Machine-learning estimates, not calculations

Formula; Functional; Remark; Result
CsS(010) (Immm) covered by Be(0001) (P6₃/mmc); ML-predicted r²SCAN+rVV10; this method failed a lab check: work of separation; work per unit area to separate the interface into two free surfaces 0.81 J m⁻²
P41212 Ti5Si4(001) on F-43m Li2AgSb(110); ML-predicted r²SCAN+rVV10; this method failed a lab check: work of separation; work per unit area to separate the interface into two free surfaces 1.78 J m⁻²
P21/m Zn3Mo2O9(101) on P63mc CdS(11-20); ML-predicted r²SCAN+rVV10; -; work per unit area to separate the interface into two free surfaces 0.51 J m⁻²
Ce(001)/rock salt-type KBr(110) stack; ML-predicted r²SCAN+rVV10; this method failed a lab check: a work of adhesion's change between two substrates; reversible work per unit area to separate the interface into two free surfaces 0.46 J m⁻²
Ru₅Si₃(010) (Pbam) covered by Cr₃C₂(001) (Pnma); ML-predicted r²SCAN+rVV10; -; work per unit area to separate the interface into two free surfaces 5.17 J m⁻²
P42/mnm TaO2(110) on I-42d ZnGeP2(110); ML-predicted r²SCAN+rVV10; this method failed a lab check: work of separation; work per unit area to separate the interface into two free surfaces 1.04 J m⁻²
CoAl(110)/bismite-type Bi₂O₃(010) stack; ML-predicted r²SCAN+rVV10; this method failed a lab check: a work of adhesion's change between two substrates; reversible work per unit area to separate the interface into two free surfaces 1.16 J m⁻²
I4/mcm Ir3Si(001) on P63/mmc Ru(10-10); ML-predicted r²SCAN+rVV10; -; work per unit area to separate the interface into two free surfaces 5.5 J m⁻²